Estimates, from a fitted model

# ML-estimated thermal conductivity [W/(cm K)]; ML-estimated bulk modulus B [GPa]; ML-estimated Debye temperature Θ_D [K]; ML-estimated mean atomic volume [Å³/atom]
Rb2As2S7: 0.0115, 13.7, 178, 27.6
SmPdAs: 0.0228, 99, 258, 20.2
AgZn$_2$SmTe$_4$: 0.0076, 41.3, 186, 28.3
GaAlTeO$_6$: 0.173, 219, 679, 9.99
Ba$_{0.9}$Sr$_{0.1}$F$_2$: 0.0358, 58, 286, 19.34
Al$_4$In$_3$PAs$_6$: 0.0499, 70, 316, 24.4
LiY$_{0.72}$Lu$_{0.28}$F$_4$: 0.0434, 83, 403, 11.84
Sc$_{0.07}$Al$_{0.93}$N: 0.159, 196, 896, 10.70